Machine-learning estimates, not calculations

{"compound": "Pnma CaZrO3(010) on Fd-3m MgAl2O4(100)", "method": "ML-estimated r2SCAN+rVV10", "ideal work of separation (W_sep) [J m⁻²]": 2.29}
{"compound": "Fd-3m MgCu2(110) on Fm-3m Pb(100)", "method": "ML-estimated r2SCAN+rVV10", "ideal work of separation (W_sep) [J m⁻²]": 1.9}
{"compound": "hcp Er(10-10)/tetragonal W5Si3(101) junction", "method": "ML-estimated r2SCAN+rVV10", "ideal work of separation (W_sep) [J m⁻²]": 3.68}
{"compound": "P4/mmm CuAu(110) on Pm-3m KZnF3(110)", "method": "ML-estimated r2SCAN+rVV10", "remark": "this method failed a lab check: work of separation", "ideal work of separation (W_sep) [J m⁻²]": 0.59}
{"compound": "CsCl-type HoHg(100)/rhombohedral Al2O3(11-23) junction", "method": "ML-estimated r2SCAN+rVV10", "remark": "this method failed a lab check: work of separation", "ideal work of separation (W_sep) [J m⁻²]": 2.57}
{"compound": "rhombohedral Zr3O(10-11)/fcc Ag(110) junction", "method": "ML-estimated r2SCAN+rVV10", "ideal work of separation (W_sep) [J m⁻²]": 2.53}
{"compound": "SnSe(100) (Pnma)/cubic PbS(110) junction", "method": "ML-estimated r2SCAN+rVV10", "ideal work of separation (W_sep) [J m⁻²]": 0.45}
{"compound": "Fm-3m NbC(100) on R-3m HgIn(01-12)", "method": "ML-estimated r2SCAN+rVV10", "ideal work of separation (W_sep) [J m⁻²]": 1.13}
{"compound": "Al(001) coating on Al2O3(11−20) (corundum structure)", "method": "ML-estimated r2SCAN+rVV10", "remark": "this method failed a lab check: a work of adhesion's change between two substrates", "separation work [J m⁻²]": 1.28}
{"compound": "cubic TmAu(110)/hexagonal Cr2AlC(10-10) junction", "method": "ML-estimated r2SCAN+rVV10", "ideal work of separation (W_sep) [J m⁻²]": 2.17}
{"compound": "Pnma IrSi(011) on R-3m PdCoO2(01-15)", "method": "ML-estimated r2SCAN+rVV10", "ideal work of separation (W_sep) [J m⁻²]": 2.91}
{"compound": "rhombohedral KLaO2(10-14)/rhombohedral BaGeF6(10-10) junction", "method": "ML-estimated r2SCAN+rVV10", "ideal work of separation (W_sep) [J m⁻²]": 0.48}
{"compound": "hexagonal Cr2AlC(0001)/C40 TaGe2(0001) junction", "method": "ML-estimated r2SCAN+rVV10", "ideal work of separation (W_sep) [J m⁻²]": 5.2}
{"compound": "fcc Au(100)/rhombohedral LiRhO2(10-14) junction", "method": "ML-estimated r2SCAN+rVV10", "remark": "this method failed a lab check: work of separation", "ideal work of separation (W_sep) [J m⁻²]": 1.47}
{"compound": "I4/mcm CuAl2(101) on Pm-3m LaSn3(100)", "method": "ML-estimated r2SCAN+rVV10", "ideal work of separation (W_sep) [J m⁻²]": 1.7}
{"compound": "Pbcn W2C(010) on Pnma PbBr2(001)", "method": "ML-estimated r2SCAN+rVV10", "remark": "this method failed a lab check: work of separation", "ideal work of separation (W_sep) [J m⁻²]": 1.39}